Properties predicted by machine learning for materials that may not exist

ML-HSE06 run on Er3GaO (Pnma) (remark: 4f levels left out) finished: estimated Eg = 0.0 eV
ML-r²SCAN run on (010)-oriented ScNbIr2Bi2 surface (Pmn21, no. 31) finished: valence band maximum below the vacuum level = 3.8 eV
ML-r2SCAN+U run on CaMo2IrRh3O14 (I-42d, no. 122) finished: shear modulus = 71 GPa
ML-HSE06 on a learned potential's paths run on Ba2Ti6O13 (C2/m, no. 12), Ba_i migration, ion charge: 2, path: the easiest finished: migration energy = 2.7 eV